Surrogate-model predictions

At the estimated r²SCAN+rVV10 level, orthorhombic FeP2(001) grown on cubic Ar(110) shows a work of separation of 0.16 J/m².
At the estimated r²SCAN+rVV10 level, orthorhombic RuB2(100) grown on hexagonal NbAu2(10-10) shows a work of separation of 5.22 J/m².
At the estimated r²SCAN+rVV10 level, orthorhombic W2C(010) grown on cubic Cu3Au(111) shows a work of separation of 3.82 J/m².
According to estimated r²SCAN+rVV10, Cu3Au(111) on In2O3(0001) (corundum structure) (remark: this method failed a lab check: a work of adhesion's change between two substrates) has a work of separation of 2.22 J/m².
At the estimated r²SCAN+rVV10 level, sulvanite-type Cu3TaTe4(100) grown on tetragonal AgGaS2(101) shows a work of separation of 0.63 J/m².
According to estimated r²SCAN+rVV10, P-31m PbSb2O6(11-20) on R-3c NdAlO3(10-11) has a work of separation of 1.83 J/m².
At the estimated r²SCAN+rVV10 level, CsCl-type HoHg(111) grown on tetragonal CoGa3(001) shows a work of separation of 2.8 J/m².
According to estimated r²SCAN+rVV10, hexagonal Nb2GaC(0001) grown on cubic CdSe(111)A (remark: this method failed a lab check: work of separation) has a work of separation of 2.88 J/m².
According to estimated r²SCAN+rVV10, orthorhombic W2C(010) grown on hexagonal Ru(10-11) has a work of separation of 5.55 J/m².
According to estimated r²SCAN+rVV10, monoclinic Pt6Si5(001) grown on cubic LaRh2(111) has a work of separation of 3.23 J/m².
At the estimated r²SCAN+rVV10 level, cubic Pd13Te3(111) grown on orthorhombic VB(010) shows a work of separation of 4.45 J/m².
According to estimated r²SCAN+rVV10, tetragonal WSi2(001) grown on tetragonal SnO2(110) (remark: this method failed a lab check: work of separation) has a work of separation of 2.93 J/m².
According to estimated r²SCAN+rVV10, hexagonal Zr5Si3(0001) grown on monoclinic Zn3Mo2O9(001) (remark: this method failed a lab check: work of separation) has a work of separation of 3.3 J/m².
According to estimated r²SCAN+rVV10, cubic Cu3Au(100) grown on cubic PbSe(110) (remark: this method failed a lab check: work of separation) has a work of separation of 1.42 J/m².
At the estimated r²SCAN+rVV10 level, orthorhombic CaCl2(100) grown on rock-salt NaH(100) shows a work of separation of 0.18 J/m².
According to estimated r²SCAN+rVV10, NiAl(110) on YF3(111) (β-YF3 structure) (remark: this method failed a lab check: a work of adhesion's change between two substrates) has a work of separation of 0.66 J/m².